Machine-learning estimates for known or invented materials (not calculations):

- interface between Ir(001) and Ta-ended Ta₂AlC(0001): ML-r2SCAN+rVV10 (remark: this method failed a lab check) work of separation W_sep 6.59 J/m²
- P4/mmm CoPt(101) on Pbca PdS2(001): ML-r2SCAN+rVV10 with HSE06 band edges (remark: this method failed a lab check) n-type Schottky barrier 0.34 eV
- ordered Ta₀.₂₅Nb₀.₇₅Ag₃S₄ (P2₁/c): ML-r2SCAN static relative permittivity 7.1
- a-TeO₂–Nb₂O₅–ZnO (76.7 mol% TeO₂, 16.3 mol% Nb₂O₅, 7 mol% ZnO): ML-r2SCAN (remark: a learned potential made the glass) static k value 24.9
- Cs2HBr (R3m): ML-r2SCAN+rVV10 electron band mass 0.60 m0
- Sr2Mn2Al2C (C2/m): ML-r2SCAN shear modulus 33.8 GPa
- AlC₇GeMo₇Zr₂ (P-6m2): ML-r2SCAN bulk modulus B 261 GPa
- YLa2HfAs4 (P2/m): ML-r2SCAN ΔEf -1.64 eV atom⁻¹
- Pd₅Tl₃ intermetallic (Cmcm), (310) slab: ML-r2SCAN surface energy γ 0.94 J/m²
- a-ZnO–In₂O₃–HfO₂ (80.4 mol% ZnO, 11.7 mol% In₂O₃, 7.8 mol% HfO₂): ML-r2SCAN+rVV10 (remark: a learned potential made the glass) formation energy per atom -1.80 eV atom⁻¹
- I₃NO₄Y₂Zr₂ (P2₁): ML-r2SCAN+U, with HSE06's ε∞ static relative permittivity 12.8
- neodymium plutonium molybdenum oxide NdPu₄MoO₁₂ (I4/mmm), (103) slab: ML-r2SCAN+rVV10 vacuum work function 4.45 eV
- CsPO2S (P21/c): ML-HSE06 static relative permittivity 5.65
- C₁₄H₁₀Hf₄P₆S (C2): ML-r2SCAN+rVV10 electron band mass 2.66 m0
- RuO₂(100)/ScAl₃N₄(010) [wurtzite (11-20)] junction: ML-r2SCAN+rVV10 (remark: this method failed a lab check) work of separation W_sep 2.41 J/m²
- a-Si₀.₆₁Al₀.₃₉O₁.₀₄N₀.₅₁: ML-HSE06 (remark: a learned potential made the glass) estimated Eg (with band tails) 4.56 eV